Properties predicted by machine learning for possibly hypothetical materials (not simulated directly)

We ran ML-r2SCAN+U on BiNiIn2O6 (R3) and found that its predicted band gap is 0.08 eV.